ML estimates for real and hypothetical materials.

ML-HSE06 run on BaHgO2 (P63/mcm) finished: high-frequency dielectric constant = 3.43
ML-r2SCAN run on ZnBiO2F (P4mm) finished: high-frequency dielectric constant = 4.21
ML-HSE06 run on RhNiCa2O6 (P21/c) finished: high-frequency dielectric constant = 10.0
ML-HSE06 run on ZnNiFe4O8 (R3m) finished: high-frequency dielectric constant = 4.98
ML-r2SCAN run on V2BaO6 (C2221) finished: high-frequency dielectric constant = 4.15
ML-r2SCAN run on C16H13NO5S2Se (P21) finished: high-frequency dielectric constant = 3.02
ML-r2SCAN and r2SCAN+rVV10 run on Sm6Ga3Ag6Sb8Ir (P-1) finished: high-frequency dielectric constant = 20.6
ML-HSE06 run on BiLaO3 (P21/c) finished: high-frequency dielectric constant = 4.53
ML-HSE06 run on RbKSnS3 (P-1) finished: high-frequency dielectric constant = 3.57
ML-r2SCAN run on C14H20O2S (P1) finished: high-frequency dielectric constant = 2.61
ML-r2SCAN and r2SCAN+rVV10 run on FrTmS2 (R-3m) finished: high-frequency dielectric constant = 4.82
ML-r2SCAN and HSE06 run on Mg2Gd2O5 (Pnma) finished: high-frequency dielectric constant = 3.54
ML-HSE06 run on CoSrPbF6 (P-31c) finished: high-frequency dielectric constant = 2.40
ML-r2SCAN run on NbKO3 (R-3) finished: clamped-ion permittivity ε∞ computed with the r2SCAN functional = 3.56
ML-HSE06 run on ZnSe2O5 (Pbcn) finished: high-frequency dielectric constant = 3.66
ML-r2SCAN run on BaSi2S5 (I-42m) finished: clamped-ion permittivity ε∞ computed with the r2SCAN functional = 4.34
ML-r2SCAN run on Ra2Sn2TeMoO12 (P312) finished: clamped-ion permittivity ε∞ computed with the r2SCAN functional = 3.70
ML-r2SCAN run on SnCaSiO5 (P1) finished: clamped-ion permittivity ε∞ computed with the r2SCAN functional = 3.23
ML-r2SCAN run on TiZnSb2O8 (Cmmm) finished: clamped-ion permittivity ε∞ computed with the r2SCAN functional = 4.78
ML-r2SCAN run on PaBa2P3 (C2/c) finished: clamped-ion permittivity ε∞ computed with the r2SCAN functional = 11.0
ML-HSE06 run on ScBiS3 (Pnma) finished: high-frequency dielectric constant = 8.2
ML-r2SCAN run on SrGe4O9 (P321) finished: high-frequency dielectric constant = 3.22
ML-r2SCAN run on Ga2CdSe4 (I-4) finished: high-frequency dielectric constant = 6.56
ML-r2SCAN and r2SCAN+rVV10 run on GaBiCl6 (P-1) finished: high-frequency dielectric constant = 3.44
ML-r2SCAN and r2SCAN+rVV10 run on TiZn4Se2S5 (Cc) finished: high-frequency dielectric constant = 6.72
ML-r2SCAN run on MgN4 (P21/c) finished: clamped-ion permittivity ε∞ computed with the r2SCAN functional = 3.19
ML-HSE06 run on Mn2TiLiO7 (P21) finished: high-frequency dielectric constant = 6.17
ML-r2SCAN run on LaRaF5 (C2/c) finished: high-frequency dielectric constant = 2.56
ML-HSE06 run on NbPtFeO6 (R32) finished: high-frequency dielectric constant = 6.86
ML-HSE06 run on ScW4O12 (P1) finished: high-frequency dielectric constant = 8.1
ML-r2SCAN run on MgSi12C12 (I-4) finished: high-frequency dielectric constant = 6.84
ML-r2SCAN run on AlSbB2O6 (C2) finished: clamped-ion permittivity ε∞ computed with the r2SCAN functional = 2.99